| Formula | Space group | Case | Theory | Work function [eV] |
|---|---|---|---|---|
| Ag2GaSn(041) slab | Cmcm | - | ML-r²SCAN | 4.3 |
| Al3Ni2Zr(21-30) slab | P6/mmm | - | ML-GGA-PBEsol | 4.2 |
| CuMn3(104) slab | P4/nmm | - | ML-r²SCAN | 4.4 |
| CaPdSc(112) slab | Pnma | - | ML-r²SCAN | 3.2 |
| FeNb2(041) slab | Cmmm | - | ML-r²SCAN | 3.8 |
| Bi2GaV5(310) slab | I4/mcm | - | ML-r²SCAN | 4.1 |
| Ta4Nb2TiSe2 | I4/mmm | (211) surface | ML-rev-vdW-DF2 | 3.9 |
| Fe8Mn(5-4-13) slab | R-3 | - | ML-r²SCAN | 4.0 |
| LaNb2O6(301) slab | Pnma | - | ML-r²SCAN | 2.9 |
| IrPt6Zn(131) slab | Cmmm | - | ML-r²SCAN | 5.5 |
| NiHfGe | P4/nmm | (101) surface | ML-r²SCAN | 4.0 |
| FeNb3Sc3Sn2(110) slab | C2/m | - | ML-r²SCAN | 3.6 |